{"compound": "Ca2OS", "space_group": "R-3m", "method": "ML-r²SCAN+rVV10 shifted to the HSE06 gap", "estimated onset above band gap [eV]": 0.57}
{"compound": "C18H14Br2O2S2", "space_group": "P-1", "method": "ML-r²SCAN+rVV10 shifted to the HSE06 gap", "estimated onset above band gap [eV]": 0.07}
{"compound": "Tl3WO3F3", "space_group": "R3", "method": "ML-r²SCAN shifted to the HSE06 gap+SOC", "estimated onset above band gap [eV]": 0.15}
{"compound": "Na4FeAuO5", "space_group": "Cmcm", "method": "ML-r²SCAN+U shifted to the HSE06 gap", "estimated onset above band gap [eV]": 0.18}
{"compound": "FeLaReO6", "space_group": "P-31c", "method": "ML-r²SCAN+U shifted to the HSE06 gap", "estimated onset above band gap [eV]": 0.11}
{"compound": "TlZn(NO2)3", "space_group": "R3", "method": "ML-r²SCAN shifted to the HSE06 gap", "estimated onset above band gap [eV]": 0.11}
{"compound": "MgSn3Br8", "space_group": "R-3m", "method": "ML-r²SCAN+U+rVV10 shifted to the HSE06 gap", "estimated onset above band gap [eV]": 0.38}
{"compound": "La2O3", "space_group": "R32", "method": "ML-r²SCAN shifted to the HSE06 gap", "estimated onset above band gap [eV]": 0.29}
{"compound": "RbKAg2Br4", "space_group": "I222", "method": "ML-r²SCAN+rVV10 shifted to the HSE06 gap", "estimated onset above band gap [eV]": 1.27}
{"compound": "Rb2LiAu3F12", "space_group": "R-3", "method": "ML-r²SCAN shifted to the HSE06 gap", "estimated onset above band gap [eV]": 0.13}
{"compound": "K3Sr2NpO6", "space_group": "C2/m", "method": "ML-r²SCAN shifted to the HSE06 gap", "estimated onset above band gap [eV]": 0.26}
{"compound": "Rb2TcI4Br2", "space_group": "I4/mmm", "method": "ML-r²SCAN+rVV10 shifted to the HSE06 gap", "estimated onset above band gap [eV]": 0.30}
{"compound": "Rb2Nd3Ho5Si3Te3O16", "space_group": "P21", "method": "ML-r²SCAN shifted to the HSE06 gap", "remark": "4f levels left out", "estimated onset above band gap [eV]": 0.34}
{"compound": "Ba3YTa3O12", "space_group": "R3m", "method": "ML-r²SCAN shifted to the HSE06 gap", "estimated onset above band gap [eV]": 0.27}
{"compound": "Rb2ZrI3Cl3", "space_group": "Cc", "method": "ML-r²SCAN+rVV10 shifted to the HSE06 gap", "estimated onset above band gap [eV]": 0.12}
{"compound": "Mn3W(SeO4)6", "space_group": "R3", "method": "ML-r²SCAN+U shifted to the HSE06 gap", "estimated onset above band gap [eV]": 0.06}